Approximate values: calculated results with some random noise added.

Density functional theory with approximate HSE06 + spin-orbit coupling puts the hole barrier from the first layer into the second for the MgS₁₋ₓTeₓ (x = 0.4375)/HgₓMg₁₋ₓSe (x = 0.3125) heterojunction, pseudomorphic on ZnTe(001) at 0.28 eV.
Note on In0.3125Al0.6875P/Al0.0625Ga0.9375As0.75P0.25 on GaAs0.75P0.25(001): hole barrier from the first layer into the second with approximate HSE06 + spin-orbit coupling is -0.80 eV.
For the InₓAl₁₋ₓAs (x = 0.3125)/Al₀.₉₃₇₅Ga₀.₀₆₂₅As₀.₆₈₇₅Sb₀.₃₁₂₅ heterojunction, pseudomorphic on InP(001), approximate HSE06 + spin-orbit coupling gives the hole barrier from the first layer into the second as -0.2 eV.
With the approximate HSE06 + spin-orbit coupling functional, the hole barrier from the first layer into the second for In0.4375Al0.5625As/In0.4375Al0.5625P on In0.875Ga0.125P(001) works out to about 0.30 eV.
The approximate dielectric-dependent hybrid + spin-orbit coupling functional places the hole barrier from the first layer into the second for the AgTaₓNb₁₋ₓO₃ (x = 0.25)/SrSnO₃ heterojunction, pseudomorphic on AgTa₀.₂₅Nb₀.₇₅O₃(001) at about 1.57 eV.
Question: For the InAs₁₋ₓPₓ (x = 0.875)/In₀.₈₇₅Ga₀.₁₂₅As₀.₆₈₇₅P₀.₃₁₂₅ heterojunction, pseudomorphic on InP(001), what is the hole barrier from the first layer into the second in approximate HSE06 + spin-orbit coupling? Answer: about -0.30 eV.
For reference, the approximate HSE06 + spin-orbit coupling hole barrier from the first layer into the second for the InₓAl₁₋ₓAs (x = 0.9375)/GaSb heterojunction, pseudomorphic on GaSb(001) is about -0.82 eV.
Going by approximate HSE06 + spin-orbit coupling, the hole barrier from the first layer into the second for InP/InAs0.125P0.875 on InAs0.125P0.875(001) should be about -0.21 eV.
The approximate dielectric-dependent hybrid + spin-orbit coupling data give the hole barrier from the first layer into the second for the LaₓBi₁₋ₓScO₃ (x = 0.5)/LaScO₃ heterojunction, pseudomorphic on LaScO₃(001) as 0.99 eV.
Result for β-Ga2O3/β-Al0.75Ga1.25O3 on β-Al0.75Ga1.25O3(−201) (remark: this method failed a lab check: barrier for holes), approximate dielectric-dependent hybrid + spin-orbit coupling level, hole barrier from the first layer into the second: about 0.20 eV.
The hole barrier from the first layer into the second for the Si₁₋ₓGeₓ (x = 0.1875)/Si heterojunction, pseudomorphic on Si₀.₈₇₅Ge₀.₁₂₅(001), according to approximate HSE06 + spin-orbit coupling, is about 0.3 eV.
For the PbZrₓTi₁₋ₓO₃ (x = 0.25)/CaSnO₃ heterojunction, pseudomorphic on SrTiO₃(001), the hole barrier from the first layer into the second at the approximate dielectric-dependent hybrid + spin-orbit coupling level of theory is about 2.31 eV.
The approximate HSE06 + spin-orbit coupling functional places the hole barrier from the first layer into the second for the AlAs/AlAs₁₋ₓPₓ (x = 0.8125) heterojunction, pseudomorphic on GaAs(001) at about 0.16 eV.
For the β-(AlₓGa₁₋ₓ)₂O₃ (x = 0.125)/β-Ga₂O₃ heterojunction, pseudomorphic on β-Al₁.₂₅Ga₀.₇₅O₃(010) (remark: this method failed a lab check: barrier for holes), the hole barrier from the first layer into the second expected from approximate dielectric-dependent hybrid + spin-orbit coupling is about 0.00 eV.
